Rough figures, taken from calculations and perturbed at random.

Approximate HSE06 predicts the metastable E(3+/2+) - E$_{VBM}$ for a $\mathrm{S_{O}}$-$\mathrm{Cl_{O}}$ pair in β-Ga$_2$O$_3$ to be about 1.62 eV.
Approximate r2SCAN metastable E(2+/+) - E$_{VBM}$ for a $\mathrm{O_{i}}$-$\mathrm{Hf_{Zr}}$ pair in monoclinic ZrO$_2$ (No. 14): -0.1 eV.
In the case of Ga on Zr's site next to Ge on Zr's site in monoclinic ZrO2 (P21/c), the metastable E(-/2-) - E$_{VBM}$ from approximate HSE06 is 4.29 eV.
We report the approximate r2SCAN metastable E(-/2-) - E$_{VBM}$ for a $\mathrm{Ta_{Zr}}$-$\mathrm{Cl_{O}}$ pair in monoclinic ZrO$_2$ as 4.3 eV.
If approximate HSE06 is used for a $\mathrm{V_{O}}$-$\mathrm{S_{O}}$ pair in m-HfO$_2$ (remark: a level of S_O–v_O may be missing), the resulting metastable E(5+/4+) - E$_{VBM}$ is about 0.3 eV.
Based on approximate r2SCAN, the metastable E(+/0) - E$_{VBM}$ for a $\mathrm{N_{O}}$-$\mathrm{Ga_{Zr}}$ pair in monoclinic ZrO$_2$ is estimated at about 1.51 eV.
If you need the metastable E(2+/+) - E$_{VBM}$ for a $\mathrm{Sc_{Hf}}$-$\mathrm{Al_{Zr}}$ pair in ordered Hf$_{0.5}$Zr$_{0.5}$O$_2$ (No. 7, ordered alloy) (remark: Al_Zr–Sc_Hf(+2) can rearrange into a lower defect; the host may rearrange around Al_Zr–Sc_Hf(+2); Al_Zr–Sc_Hf can rearrange into a lower defect), approximate r2SCAN gives about -0.3 eV.
Result for a $\mathrm{H_{i}}$-$\mathrm{V_{O}}$ pair in bixbyite In$_2$O$_3$, approximate r2SCAN level, metastable E(3+/2+) - E$_{VBM}$: 1.4 eV.
With the approximate HSE06 functional, the metastable E(3-/4-) - E$_{VBM}$ for a $\mathrm{N_{i}}$-$\mathrm{H_{i}}$ pair in wurtzite AlN (remark: H_i–N_i(-4) may not be converged) works out to about 4.8 eV.
Evaluating the metastable E(3+/2+) - E$_{VBM}$ for a $\mathrm{V_{O}}$-$\mathrm{Ga_{Zn}}$ pair in wurtzite ZnO (No. 186) with approximate r2SCAN gives about 0.89 eV.
The approximate HSE06 result for the metastable acceptor ionization energy (0/-) of a $\mathrm{V_{In}}$-$\mathrm{N_{P}}$ pair in cubic InP (No. 216) (remark: N_P–v_In(0) can rearrange into a lower defect; the host may rearrange around N_P–v_In(0); N_P–v_In can rearrange into a lower defect) is 1.06 eV.
According to approximate HSE06, the metastable E(2+/+) - E$_{VBM}$ for a $\mathrm{H_{i}}$-$\mathrm{V_{O}}$ pair in B4 ZnO (remark: the atom fills the vacancy) equals -0.2 eV.
